CoF<sub>14</sub>H<sub>18</sub>N<sub>12</sub>O<sub>8</sub> (P-1) was studied in ML-r²SCAN+rVV10, where its 33 component of the elastic stiffness tensor in Voigt notation equals 39 GPa.

ZrPtBi (Pnma) was studied in ML-DFT-r2SCAN, where its 12 component of the elastic stiffness tensor in Voigt notation equals 104 GPa.

Ag<sub>4</sub>BiCd<sub>2</sub>ClO<sub>9</sub> (I4<sub>1</sub>/a) was studied in ML-DFT-r2SCAN, where its polaron-renormalized hole effective mass equals 3.05 m₀.

Al2Mo3O12 (Pbcn) was studied in ML-r²SCAN + SOC, where its linear spin-splitting coefficient for holes equals 0.0000 eV Å.

orthorhombic Al<sub>2</sub>O<sub>12</sub>W<sub>3</sub> was studied in ML-DFT-r2SCAN, where its polaron-renormalized hole effective mass equals 10.9 m₀.

NiSi3 (P63/mmc) was studied in ML-DFT-r2SCAN, where its ε″ (interband, 1.25 eV) equals 27.9.

CaNbSr<sub>2</sub> (I4/mmm) was studied in ML-DFT-r2SCAN, where its K equals 21 GPa.

Within ML-r²SCAN+U, F<sub>6</sub>K<sub>4</sub>Mn (R-3c) is found to have a VB1–VB2 splitting in the spin channel of the VBM of 0.000 eV.